GaN(000-1)/Ag3In interface by ML-r²SCAN → interface energy 1.30 J/m²
Hf5S4 (#87), single S ↔ Hf site swap, charge: 0 by ML-r²SCAN → energy to exchange two nearby atoms 4.16 eV
a-SiO2/(Zr,Rb)O_x/a-HfO2 (Zr:Rb = 75:25 in the interlayer) by ML-r²SCAN (remark: a learned potential made the glass; this method failed a lab check; the HfO2 is largely crystalline) → threshold shift -0.674 V
MgGa4SnP6 (#21), temperature: 300 by ML-r²SCAN → mean lattice thermal conductivity with one isotope of each element at 300 K by the Boltzmann equation in r2SCAN 40 W/(m K)
β-Al1.5Ga0.5O3/β-In0.5Ga1.5O3 on β-Al0.25Ga1.75O3(−201) by an ML model of a dielectric-dependent hybrid + SOC (remark: this method failed a lab check) → hole barrier from the first layer into the second -0.68 eV
C3Mo (#71), (0 1 1) slab by ML-r²SCAN → surface energy 1.84 J/m2
lead titanate (PbTiO3) (I4/m, tetragonal), Ho atom occupying a Pb lattice site by ML-HSE06 (remark: further charges may be stable; 4f levels left out) → transition level above valence band (+1/0) 3.29 eV
film of tetragonal Si3Ge(112) [diamond structure (110)] on orthorhombic Bi2SiO5(110), coincidence cell 2 by ML-r2SCAN+rVV10 (remark: this method failed a lab check) → work of separation 1.93 J/m²
CsNa2P11 (#4), (1 0 0) slab by ML-r²SCAN → surface energy 0.16 J/m2
magnesium hafnium oxide glass (Hf/(Mg+Hf) = 0.1) by ML-r²SCAN (remark: a learned potential made the glass) → static dielectric constant 11.4
Sr3Ga12SiIr2 (R-3m) by ML-r²SCAN → bulk modulus 73 GPa
LiNbFeSi (F-43m) by ML-r²SCAN → shear modulus 112 GPa